Q: What does ML-r2SCAN give for Cr2PoTe9Pd4 in Fmm2?
A: The unscreened plasma frequency is 2.43 eV.

Task: estimate the ML-r2SCAN result for Sr3Cu11 in Immm.
Answer: unscreened plasma frequency 4.45 eV

Task: estimate the ML-r2SCAN result for NiIr2Rh3W18 in I4/mmm.
Answer: unscreened plasma frequency 4.24 eV

Q: What does ML-r2SCAN give for Mg2PtGa in P6_3/mmc?
A: The unscreened plasma frequency is 5.52 eV.

Q: What does ML-r2SCAN give for NaYTc2Mo2C6 in P-6m2?
A: The unscreened plasma frequency is 2.78 eV.

Task: estimate the ML-r²SCAN+rVV10 result for CoCuBi12Ir2 in F-43m.
Answer: unscreened plasma frequency 2.37 eV

Task: estimate the ML-r2SCAN result for Pr2Ag7Ga3 in P2/m.
Answer: unscreened plasma frequency 4.55 eV

Q: What does ML-r2SCAN give for Ag8Fe3 in C2/m?
A: The unscreened plasma frequency is 5.59 eV.